| Compound | Space group | Case | Theory | Result |
|---|---|---|---|---|
| Fe3AlGa4 | R3 | (10-11) surface | ML-RPBE | adsorption energy of H by RPBE -0.22 eV |
| Mg-Zr compound MgZr3 | P3 | (0001) slab | an ML model of the study of adsorption in HSE06 (starting from r2SCAN+rVV10's structures) | adsorption energy of CO by HSE06 -2.90 eV |
| BiNiSbO6 | P42nm | (100) surface | ML-RPBE | adsorption energy of O by RPBE 2.97 eV |
| Nb-Mo-Zn compound Nb2MoZn6 | R-3m | (01-15) slab | ML-RPBE | adsorption energy of N by RPBE -1.25 eV |
| InAs2Se3 (0001) surface | P-3m1 | - | an ML model of the study of adsorption in HSE06 (starting from r2SCAN+rVV10's structures) | adsorption energy of O by HSE06 2.39 eV |
| Nd-Dy-Pt compound NdDy5Pt | Cmcm | (010) slab | ML-RPBE | adsorption energy of H by RPBE -0.83 eV |
| PuP (plutonium monophosphide) | Pnma | (101) slab | an ML model of the study of adsorption in HSE06+D4 (starting from r2SCAN's structures) | adsorption energy of OH by HSE06+D4 -1.70 eV |
| CuGeBe (0001) surface | P6_3/mmc | - | ML-r2SCAN meta-GGA | adsorption energy of H by r2SCAN 0.08 eV |
| SrBeAl2Ga2O8 | P1 | (1-10) surface | ML-RPBE | adsorption energy of H by RPBE 0.11 eV |
| Li3BiGe2O8 | P43212 | (110) surface | ML-BEEF-vdW, on RPBE's structures | adsorption energy of H by BEEF-vdW -2.15 eV |
| Tb-Al compound Tb3Al | Pm-3m | (110) slab | ML-r2SCAN meta-GGA | adsorption energy of H by r2SCAN -1.01 eV |
| Ti5B4O (0001) surface | R-3m | - | an ML model of the study of adsorption in HSE06 (starting from r2SCAN's structures) | adsorption energy of OH by HSE06 -2.63 eV |
| SiP7PdPt7 (510) surface | C222_1 | - | an ML model of the study of adsorption in HSE06+D4 (starting from r2SCAN's structures) | adsorption energy of O by HSE06+D4 -0.14 eV |
| niobium germanide Nb4Ge3 | I-43d | (100) slab | ML-RPBE | adsorption energy of N by RPBE -1.51 eV |
| magnesium mercury oxide MgHgO2 | R3m | (11-20) slab | an ML model of the study of adsorption in HSE06 (starting from r2SCAN+rVV10's structures) | adsorption energy of H by HSE06 -0.69 eV |
| Mg5B4Sb6Ru8 | R-3m | (01-12) surface | ML-RPBE | adsorption energy of H by RPBE -0.50 eV |
| Pd9Cu10Zn3Mg3Y3 (01-13) surface | P3m1 | - | ML-RPBE | adsorption energy of OH by RPBE -1.16 eV |
| Pd-Ca compound PdCa | Pnma | (210) slab | ML-RPBE | adsorption energy of H by RPBE -0.32 eV |
| CdS (cadmium sulfide) | P6_3mc | (0001) slab | an ML model of the study of adsorption in HSE06 (starting from r2SCAN's structures) | adsorption energy of H by HSE06 1.21 eV |
| OsPd | P-3m1 | (01-11) surface | ML-r2SCAN meta-GGA | adsorption energy of O by r2SCAN -0.28 eV |
| Mn3BeS2O2 | P-1 | (1-11) surface | an ML model of the study of adsorption in HSE06 (starting from r2SCAN's structures) | adsorption energy of NH3 by HSE06 -1.03 eV |
| SrAl4O7 (strontium dialuminate) | C2/c | (100) slab | ML-RPBE | adsorption energy of H by RPBE 1.40 eV |
| Zr-Au-Pd compound Zr3Au5Pd | Imma | (101) slab | an ML model of the study of adsorption in HSE06+D4 (starting from r2SCAN's structures) | adsorption energy of H by HSE06+D4 -0.67 eV |
| Ca-Ga-Cu-Ir compound CaGa3Cu3Ir | Pna2_1 | (010) slab | ML-BEEF-vdW, on RPBE's structures | adsorption energy of Cl by BEEF-vdW -1.97 eV |